ML-r2SCAN+rVV10 with HSE06 band edges predicts that Fm-3m LiF(100) on Pm-3m SrTiO3(110), fit 2 has a valence band offset ΔEv (positive if lower in the substrate) of -2.73 eV.
ML-r2SCAN+rVV10 with HSE06 band edges gives LiAlSi(110) (F4̄3m) deposited on PrN(100) (Fm3̄m) (remark: 4f levels left out) a valence band offset ΔEv (positive if lower in the substrate) of 0.92 eV.
ML-r2SCAN+rVV10 with HSE06 band edges predicts that P63mc CdS(11-20) on Fdd2 Au2O3(110) has a valence band offset ΔEv (positive if lower in the substrate) of 0.03 eV.
ML-r2SCAN+rVV10 with HSE06 band edges gives NaCl(100) (Fm3̄m) deposited on SnSe(111) (Cmcm), lattice match 2 a valence band offset ΔEv (positive if lower in the substrate) of -3.30 eV.
ML-r2SCAN+rVV10 with HSE06 band edges predicts that R-3m NaScO2(10-14) on F-43m BN(110) has a valence band offset ΔEv (positive if lower in the substrate) of -0.82 eV.
ML-r2SCAN+rVV10 with HSE06 band edges predicts that GeS(001) (Pnma) deposited on TmNiSb(110) (F4̄3m) (remark: 4f levels left out) has a valence band offset ΔEv (positive if lower in the substrate) of -0.65 eV.
ML-r2SCAN+rVV10 with HSE06 band edges gives ScAl₃C₃(101̄0) (P6₃/mmc) deposited on BN(110) (F4̄3m) a valence band offset ΔEv (positive if lower in the substrate) of 2.66 eV.
ML-r2SCAN+rVV10 with HSE06 band edges predicts that Ba₂TiSi₂O₈(100) (P4bm) deposited on TmN(100) (Fm3̄m) (remark: 4f levels left out) has a valence band offset ΔEv (positive if lower in the substrate) of -3.91 eV.
ML-r2SCAN+rVV10 with HSE06 band edges gives ZnAl₂O₄(111) (Fd3̄m) deposited on RuSb₂(010) (Pnnm) a valence band offset ΔEv (positive if lower in the substrate) of -2.59 eV.
ML-r2SCAN+rVV10 with HSE06 band edges predicts that SnSb₂Te₄(0001) (R3̄m) deposited on Cs₂PtCl₆(111) (Fm3̄m) has a valence band offset ΔEv (positive if lower in the substrate) of 2.66 eV.
ML-r2SCAN+rVV10 with HSE06 band edges gives R-3m RbLuO2(0001) on P4mm BaTiO3(100), fit 2 a valence band offset ΔEv (positive if lower in the substrate) of 2.50 eV.
ML-r2SCAN+rVV10 with HSE06 band edges gives GeS(100) (Pnma) deposited on Ba₂PbO₄(110) (I4/mmm) a valence band offset ΔEv (positive if lower in the substrate) of 1.79 eV.
ML-r2SCAN+rVV10 with HSE06 band edges predicts that I-42d AgGaS2(101) on I-42d CuInTe2(110) has a valence band offset ΔEv (positive if lower in the substrate) of -1.04 eV.
ML-r2SCAN+rVV10 with HSE06 band edges predicts that P63mc CdS(0001)A on R-3m GaGeTe(0001) has a valence band offset ΔEv (positive if lower in the substrate) of -0.97 eV.
ML-r2SCAN+rVV10 with HSE06 band edges gives BaSb₂O₆(112̄0) (P3̄1m) deposited on Sb₂S₃(100) (Pnma) a valence band offset ΔEv (positive if lower in the substrate) of -2.72 eV.
ML-r2SCAN+rVV10 with HSE06 band edges predicts that P-3m1 MgBr2(0001) on Pnma SrIn2O4(100) has a valence band offset ΔEv (positive if lower in the substrate) of -1.71 eV.
ML-r2SCAN+rVV10 with HSE06 band edges gives Y₂Ge₂O₇(100) (P4₃2₁2) deposited on InSe(0001) (R3m) a valence band offset ΔEv (positive if lower in the substrate) of -3.51 eV.
ML-r2SCAN+rVV10 with HSE06 band edges gives P-3m1 CaMg2Sb2(0001) on P63/mmc WSe2(0001) a valence band offset ΔEv (positive if lower in the substrate) of 1.24 eV.
ML-r2SCAN+rVV10 with HSE06 band edges predicts that Bi₄Si₃O₁₂(100) (I4̄3d) deposited on HfO₂(111) (Fm3̄m) has a valence band offset ΔEv (positive if lower in the substrate) of 0.11 eV.
ML-r2SCAN+rVV10 with HSE06 band edges predicts that SrGd₂O₄(001) (Pnma) deposited on CdSe(101̄0) (P6₃mc) (remark: 4f levels left out) has a valence band offset ΔEv (positive if lower in the substrate) of -1.00 eV.
ML-r2SCAN+rVV10 with HSE06 band edges predicts that HfO₂(001) (Pbca) deposited on CdSe(112̄0) (P6₃mc) has a valence band offset ΔEv (positive if lower in the substrate) of -2.49 eV.
ML-r2SCAN+rVV10 with HSE06 band edges predicts that HgI₂(001) (P4₂/nmc) deposited on SrSiO₃(101̄) (C2/c) has a valence band offset ΔEv (positive if lower in the substrate) of 1.84 eV.
ML-r2SCAN+rVV10 with HSE06 band edges gives Ba₃V₂O₈(0001) (R3̄m) deposited on MoTe₂(0001) (P6₃/mmc) a valence band offset ΔEv (positive if lower in the substrate) of -0.76 eV.
ML-r2SCAN+rVV10 with HSE06 band edges predicts that Ga₂Se₃(010) (Cc) deposited on SrSnO₃(010) (Pnma) has a valence band offset ΔEv (positive if lower in the substrate) of 2.04 eV.
ML-r2SCAN+rVV10 with HSE06 band edges predicts that Pm-3m SrTiO3(110) on P-3m1 Nd2O2Se(0001) (remark: 4f levels left out) has a valence band offset ΔEv (positive if lower in the substrate) of -1.93 eV.
ML-r2SCAN+rVV10 with HSE06 band edges gives Fm-3m Na2O(111) on Fm-3m CaS(100), fit 2 a valence band offset ΔEv (positive if lower in the substrate) of -0.21 eV.
ML-r2SCAN+rVV10 with HSE06 band edges gives Te₂O₅(001) (P2₁) deposited on CdSiAs₂(110) (I4̄2d) a valence band offset ΔEv (positive if lower in the substrate) of -2.70 eV.
ML-r2SCAN+rVV10 with HSE06 band edges gives ScAlO₃(100) (Pnma) deposited on SrSi₆N₈(100) (Imm2) a valence band offset ΔEv (positive if lower in the substrate) of -1.69 eV.
ML-r2SCAN+rVV10 with HSE06 band edges predicts that InGaAs₂(112) (P4̄m2) [zincblende (110)] deposited on YSF(101̄0) (P6₃/mmc), lattice match 3 has a valence band offset ΔEv (positive if lower in the substrate) of 2.07 eV.
ML-r2SCAN+rVV10 with HSE06 band edges predicts that SrMg₂Bi₂(101̄1) (P3̄m1) deposited on GaP(110) (F4̄3m), lattice match 2 has a valence band offset ΔEv (positive if lower in the substrate) of 1.27 eV.
ML-r2SCAN+rVV10 with HSE06 band edges predicts that ThCl₄(100) (I4₁/amd) deposited on ZrO₂(111) (Fm3̄m) has a valence band offset ΔEv (positive if lower in the substrate) of -0.12 eV.
ML-r2SCAN+rVV10 with HSE06 band edges gives Sb₂S₃(101) (Pnma) deposited on ZnGeN₂(100) (Pna2₁) a valence band offset ΔEv (positive if lower in the substrate) of 0.87 eV.